# Surrogate-model predictions for materials that may not exist (not simulated directly)

[ML-r2SCAN+rVV10] rhombohedral Zn2TeSe (R3m, no. 160), T = 300 K: median group velocity vg of the heat carriers = 2.07 km/s
[ML-r²SCAN] monoclinic BaBeSiO4 (Cm, no. 8): hydrostatic pressure coefficient of the energy gap = 68 meV/GPa
[ML-r2SCAN+rVV10] Pm-3m BaSnO3(100) covered by P2/c ZnWO4(010): interfacial dipole energy = 0.28 eV
[ML-r²SCAN] BaCd3Ti4O12 (Pm): Debye temperature from the mean lattice vibrational frequency = 615 K
[ML-r2SCAN+rVV10] CH10InFN2O6P2 (Cmcm): mh* along c = 4.8 m0
[ML-r2SCAN shifted to the HSE06 gap + spin-orbit coupling] orthorhombic NaNpO4 (Cmmm, no. 65): zero-frequency electronic birefringence Δn(0) = 0.46
[ML-r²SCAN] monoclinic Ta2Co4Si2RuRh (P2/m, no. 10): optical absorption per unit volume of a small spherical particle in water between 700 and 1350 nm = 3.50 μm²/μm³
[ML-r2SCAN + spin-orbit coupling] BaGe5O6 (C2/m): conduction-band spin-splitting coefficient α = 0.0000 eV Å